Estimated by a model fitted to DFT

According to ML-predicted HSE, the F–Fe complex (F_i–Fe_Si) in alpha-quartz silicon(IV) oxide has a pair binding energy for Fe_Si^0 + F_i^- -> (Fe_Si–F_i)^- (positive means attraction) of 1.11 eV.
At the ML-predicted HSE level, C on O's site next to Re on Hf's site in monoclinic HfO2 (P21/c) shows a pair binding energy for C_O^0 + Re_Hf^+ -> (C_O–Re_Hf)^+ (positive means attraction) of 2.4 eV.
According to surrogate HSE, interstitial N (N_i) diffusion in α-quartz germanium(IV) oxide (P3121) (charge state -3) has a migration barrier of 1.6 eV.
At the estimated HSE level, the Ti–Cu complex (Ti_Ga–Cu_Ga) in beta-gallium sesquioxide (C2/m) shows a pair binding energy for Cu_Ga^- + Ti_Ga^+ -> (Cu_Ga–Ti_Ga)^0 (positive means attraction) of 0.67 eV.
At the estimated HSE level, the Mg–C complex (Mg_Al–C_O) in theta-aluminum(III) oxide shows a pair binding energy for neutral pair from neutral constituents (positive means attraction) of 2.28 eV.
At the ML-estimated HSE level, the N–In complex (N_i–In_Hf) in hafnium zirconate (Pc) (alloy in an ordered configuration) shows a pair binding energy for In_Hf^- + N_i^- -> (In_Hf–N_i)^2- (positive means attraction) of -0.04 eV.
At the surrogate HSE level, the Na–vacancy complex (Na_i–V_Zr) in monoclinic zirconium(IV) oxide shows a pair binding energy for V_Zr^4- + Na_i^+ -> (V_Zr–Na_i)^3- (positive means attraction) of 3.02 eV.
At the ML-predicted HSE level, Hf on Zn's site next to interstitial Ni in wurtzite ZnO (P63mc) shows a pair binding energy for Hf_Zn^2+ + Ni_i^2+ -> (Hf_Zn–Ni_i)^4+ (positive means attraction) of -1.9 eV.
According to surrogate HSE, the P–As complex (P_Ga–As_Ga) in wurtzite gallium mononitride (P63mc) has a pair binding energy for n-type limit, EF = Ec (positive means attraction) of 0.83 eV.
According to ML-estimated HSE, the Y–Se complex (Y_Ga–Se_P) in zinc-blende gallium monophosphide has a pair binding energy for Se_P^+ + Y_Ga^0 -> (Se_P–Y_Ga)^+ (positive means attraction) of 0.13 eV.
At the ML-predicted r²SCAN level, interstitial Ta (Ta_i) diffusion in rhombohedral yttrium oxide fluoride (R-3m) (charge state 0) shows a migration barrier of 1.73 eV.
At the estimated r²SCAN level, interstitial Re (Re_i) diffusion in diamond-cubic germanium (Fd-3m) (charge state +1) shows a migration barrier of 0.93 eV.
According to surrogate HSE, Ge on Al's site next to Na on Al's site in wurtzite AlN (P63mc) has a pair binding energy for Ge_Al^+ + Na_Al^+ -> (Ge_Al–Na_Al)^2+ (positive means attraction) of -0.11 eV.
According to ML-predicted HSE, the Zn–P complex (Zn_Y–P_Y) in cubic yttrium sesquioxide (remark: shallow levels aren't counted) has a (2+/+) defect level above the top of the valence band of 0.82 eV.
At the ML-r²SCAN level, Cr migration by the interstitial mechanism in GaAs (F-43m) (zinc-blende, charge +2) shows a migration barrier of 0.69 eV.
At the estimated HSE level, the C–Ag complex (C_i–Ag_Zn) in zinc-blende ZnS (remark: shallow levels aren't counted) shows a (−/2−) defect level above the top of the valence band of 3.07 eV.
At the estimated HSE level, the Hf–Ga complex (Hf_In–Ga_P) in zinc-blende indium monophosphide (F-43m) shows a pair binding energy for n-type limit, EF = Ec (positive means attraction) of 0.83 eV.
According to estimated HSE, Be on B's site next to I on N's site in BN (F-43m) has a pair binding energy for Be_B^- + I_N^0 -> (Be_B–I_N)^- (positive means attraction) of 0.97 eV.
At the ML-HSE level, the Re–Fe complex (Re_Mo–Fe_Mo) in 2H-moly disulfide (P63/mmc) shows a pair binding energy for neutral pair from neutral constituents (positive means attraction) of -0.08 eV.
According to ML-HSE, the In–P complex (In_i–P_In) in indium gallium zinc oxide (P2/m) (alloy in an ordered configuration) (remark: shallow levels aren't counted) has a (5+/3+) defect level below the bottom of the conduction band of 1.7 eV.
At the surrogate HSE level, Y on C's site next to interstitial F in 4H-SiC (P63mc) (remark: shallow levels aren't counted) shows a (+/0) defect level above the top of the valence band of 1.16 eV.
According to estimated HSE, the Si–Sc complex (Si_La–Sc_La) in A-type lanthanum sesquioxide (remark: shallow levels aren't counted) has a (+/−) defect level above the top of the valence band of 4.71 eV.
At the ML-estimated HSE level, interstitial H next to interstitial Si in beta-Si3N4 (P63/m) shows a pair binding energy for H_i^+ + Si_i^2+ -> (H_i–Si_i)^3+ (positive means attraction) of -1.28 eV.
According to estimated HSE, interstitial Cr next to interstitial Mn in diamond cubic Si (Fd-3m) has a pair binding energy for Cr_i^+ + Mn_i^+ -> (Cr_i–Mn_i)^2+ (positive means attraction) of 0.35 eV.
At the ML-HSE level, the Mn–Cl complex (Mn_i–Cl_O) in anatase titanium(IV) oxide shows a pair binding energy for Cl_O^+ + Mn_i^7+ -> (Cl_O–Mn_i)^8+ (positive means attraction) of -0.88 eV.